Read every value below as a machine-learned estimate of what the stated method would give, not as a calculation or measurement. Some random noise has been added.

If you need the interface segregation energy for Ru at an interstitial site at an interface site in the amorphous SiO2/Ge(001) stack (remark: an idealized interface; a learned potential made the glass), estimated DFT (r2SCAN) gives -0.74 eV.
The estimated DFT (r2SCAN) functional places the work of separation (relaxed separated slabs minus the joined interface, per unit area, with the impurity on its preferred side) for the Ga(010)/TaB(111) stack with C at a coverage of 0.56 ML between the layers (remark: not checked against measurements) at about 1.8 J/m^2.
With exchange and correlation described by estimated hybrid DFT (HSE06), the pairing energy (positive means attraction) for neutral defects for the Ta_i–V_N center in sinoite (Si2N2O) is 4.2 eV.
Estimated DFT (r2SCAN) puts the work of separation after relaxation for the Sc(0001)-on-TaN-terminated ε-TaN-structured TaN(0001) interface carrying 8.6e14 atoms/cm² of C (remark: not checked against measurements) at 0.99 J/m^2.
The value we adopt for the estimated DFT (r2SCAN) relaxed interfacial work of separation of Pb(111) deposited over Cl at 6.7 atoms per nm² on CaMoO4(112) (remark: not checked against measurements) is about 0.66 J/m^2.
The estimated hybrid DFT (HSE06) number for the binding energy (positive means attraction) for neutral pair from neutral constituents of a complex of interstitial cobalt and a substitutional niobium impurity at the aluminum site in 2H-aluminum nitride is about 0.8 eV.
For a system consisting of a nearest-neighbor B_Al–Scᵢ pair in wurtzite AlN (P6₃mc, No. 186), the estimated hybrid DFT (HSE06) complex binding energy (energy cost of separating the pair) for neutral pair from neutral constituents is 2.2 eV.
Our estimated hybrid DFT (HSE06) estimate of the E_bind (neutral defects, energy cost of separating the pair) for a P_Ga-Si_N pair in alpha-GaN is 3.1 eV.
If you need the relaxed work of separation (impurity left on the energetically preferred surface) for Ni(111) on RuO2(110) with Mg at a coverage of 0.20 ML trapped beneath the film (remark: not checked against measurements), estimated DFT (r2SCAN) gives about 1.3 J/m^2.
The table lists the estimated hybrid DFT (HSE06) pair binding energy for neutral pair from neutral constituents (isolated defects minus complex) for As on O's site next to S on O's site in cubic Y2O3 (Ia-3) as 0.58 eV.
